junction between Al0.875Ga0.125As0.3125P0.6875 and GaP, (001) orientation, at the in-plane lattice constant of InP; ML-HSE06+SOC (remark: this method failed a lab check); valence band discontinuity ΔE_v (positive if higher in Al0.875Ga0.125As0.3125P0.6875): -0.4 eV
YFeIr4Pd2 (P4/mmm); ML-r2SCAN; E_form: -0.2 eV/atom
Rb6Na4Ga5Fe5O20 (I-42m); ML-r2SCAN+U (remark: without LO-TO splitting); ω_max(Γ): 797 cm^-1
Sr2ZnC6O6N6 (R-3), vacant O site; ML-DD-RSH-CAM (remark: further charges may be stable); (0/−) level relative to the valence band maximum: 6.2 eV
Li3TaO4 (Pmn21); ML-r2SCAN; low-frequency dielectric constant: 6.0
Si-ended La2SiO5 (010)–Os (0001) interface; ML-r2SCAN+rVV10 with HSE06 band edges; n-type barrier height: 2.5 eV
Zr6O(21-30) (P-31c); ML-r2SCAN; vacuum work function: 3.3 eV
Pt3Pd4 (C2/m); ML-HSE06; predicted band gap: 0.0 eV
sodium metaniobate (Pnma); ML-r2SCAN; high-frequency dielectric constant ε_∞ (r2SCAN): 5.2
melt-quenched amorphous silicon yttrium lanthanum oxynitride (Y/(Si+Y+La) = 0.18, La/(Si+Y+La) = 0.1, N/(N+O) = 0.12); ML-r2SCAN (remark: a learned potential made the glass); formation energy: -2.9 eV/atom
LiSrYS3 (Cm), temperature: 300; ML-r2SCAN+rVV10; mean κ_lat at 300 K with no phonon–isotope scattering (r2SCAN phonon BTE): 4 W/mK
h-BN monolayer on a Tl (0001) electrode; ML-r2SCAN+rVV10; work of adhesion W_adh for rigid separation: 0.3 J m-2
SrCa2ZnO4 (Cmmm); ML-HSE06; predicted band gap: 4.1 eV
La3Pt4P4 (P3m1); ML-r2SCAN; E_form: -1.4 eV/atom
Pr2Cu5Ag3Ru2O12 (P21); ML-r2SCAN+U (remark: 4f levels left out); predicted band gap: 0.3 eV
SrPdSb (I41md); ML-r2SCAN+rVV10; bulk modulus B: 67 GPa
In in Ag at 700 K; ML-r2SCAN; ΔG_seg at grain boundaries: -0.1 eV
Li2CaO2(0001) (P-3m1), from the bulk band edges; ML-r2SCAN+rVV10; E_vac − E_VBM: 4.0 eV
Ba3InCuB4PtO12 (C2/c); ML-r2SCAN and HSE06; low-frequency dielectric constant: 10
junction between InAlSb (18.75% In) and Al0.8125Ga0.1875As0.125Sb0.875, (001) orientation, at the in-plane lattice constant of In0.5Al0.5Sb; ML-HSE06+SOC (remark: this method failed a lab check); valence band discontinuity ΔE_v (positive if higher in In0.1875Al0.8125Sb): -0.1 eV
bixbyite holmium sesquioxide, neutral vacant O site, O-rich; ML-r2SCAN; E_form: 7.1 eV
Ca2SeSn2 (C2/m); ML-r2SCAN; plasma frequency: 2.2 eV
LaPt on amorphous Al2O3; ML-r2SCAN (remark: a learned potential made the glass; this method failed a lab check); gate electrode EWF: 3.4 eV
Ac3CBr5 (P-1); ML-r2SCAN+rVV10; effective mass (holes): 1.8 m_0
Rb2PbSb2 (C2/m); ML-r2SCAN+rVV10; E_form: -0.5 eV/atom
Ca2MnB3O8 (P-1); ML-HSE06; predicted band gap: 3.2 eV
melt-quenched amorphous silicon titanium yttrium oxynitride (Ti/(Si+Ti+Y) = 0.08, Y/(Si+Ti+Y) = 0.07, N/(N+O) = 0.12); ML-HSE06 (remark: a learned potential made the glass); predicted electronic gap counting tail states: 3.8 eV
NaLi2PO4 (Pmn21), substitutional Cu impurity at the P site; an ML model of the study of a defect (r2SCAN, against HSE06's band edges) (remark: further charges may be stable); E_form (mid-gap Fermi level, growth conditions favoring the defect): 2.1 eV
NaBiTe2 (R-3m), interstitial Na, in the growth that favours it most; ML-r2SCAN with HSE06 band edges (remark: further charges may be stable); formation energy with the Fermi level at midgap: 0.6 eV
Pr3UO6Cl3 (Pmmn); ML-r2SCAN+U+rVV10; shear modulus: 39 GPa
La2Te(112) (I4/mmm); ML-r2SCAN; γ_surf: 0.7 J m-2
NaCl (100) deposited on Sr2Si (010); ML-r2SCAN+rVV10 (remark: this method failed a lab check); work of interfacial separation: 0.5 J m-2